Surrogate-model predictions

{"compound": "Pd3Sn(100)/t-HfO2(001) stack", "method": "ML-estimated r2SCAN+rVV10", "remark": "this method failed a lab check: work of separation", "separation work [J/m²]": 1.24}
{"compound": "HoHg(111)/SrBi2O4(100) stack", "method": "ML-estimated r2SCAN+rVV10", "remark": "this method failed a lab check: work of separation", "separation work [J/m²]": 1.61}
{"compound": "Gd2BiO2(001)/TaSi2(10-10) stack", "method": "ML-estimated r2SCAN+rVV10", "separation work [J/m²]": 2.64}
{"compound": "Sr3SiO(010)/SiO2(100) (P41212) stack", "method": "ML-estimated r2SCAN+rVV10", "separation work [J/m²]": 2.42}